Approximate values from a learned model for materials that may not exist (not first-principles results)

Na3ScV2S8 (P21), neutral S vacancy, S-rich
functional: ML-DFT-r2SCAN
defect formation energy: 1.4 eV

LiGeBO4 (I-4), Sb on Ge's site
functional: ML-DFT-HSE06
remark: further charges may be stable
(+/0) level relative to the valence band maximum: 4.1 eV

BiNpO4(OH)2 (P2)
functional: ML-DFT-r2SCAN
remark: without LO-TO splitting
maximum zone-center phonon frequency (no LO-TO splitting): 3432 cm^-1

InGaAs (81.25% In)/In0.8125Al0.1875As0.75Sb0.25 on a (110) In0.25Ga0.75As substrate
functional: ML-HSE06 with spin–orbit coupling
remark: this method failed a lab check
VBO (first layer − the second layer): -0.3 eV

MgMoMn4 (F-43m)
functional: ML-DFT-r2SCAN
ΔE_f: 0.2 eV/atom

columbite-type MgNb2O6, hydrogen interstitial, in the growth that favours it most
functional: ML-r2SCAN with HSE06 band edges
remark: further charges may be stable
formation energy (E_F = E_g/2): 0.0 eV

Mn2Ag3As5Pd5 (P-62m)
functional: ML-DFT-HSE06
predicted energy band gap: 0.0 eV

monolayer ZrS2 on TiN(110)
functional: ML-r2SCAN+rVV10 with HSE06 band edges
remark: this method failed a lab check
n-type Schottky barrier: 0.3 eV

Lu5Si3 in contact with Si(001), with Ir segregated at the interface
functional: ML-r2SCAN with HSE06 band edges
remark: this method failed a lab check
n-type Schottky barrier: 0.2 eV

amorphous Hf0.8Y0.2O0.76N0.76
functional: ML-DFT-r2SCAN
remark: a learned potential made the glass
static dielectric constant: 24

InAlAs (62.5% In)/AlGaSb (12.5% Al) on a (110) Al0.125Ga0.875Sb substrate
functional: ML-HSE06 with spin–orbit coupling
remark: this method failed a lab check
CBO (second layer − the first layer): 0.7 eV

Pd3Cu2Au4 (C2/m)
functional: ML-DFT-r2SCAN
bare plasma frequency ω_pl: 5.9 eV